Surrogate-model predictions

| compound | symmetry | system | theory | pair binding energy for a Fermi level at the valence band's top [eV] |
|---|---|---|---|---|
| zinc-blende GaSb | F-43m | copper in place of one gallium atom next to iodine at an antimony site | surrogate HSE06 | 0.95 |